YB3O6 (Cm)
functional: ML-r²SCAN
hole effective mass mh*: 2.53 m_0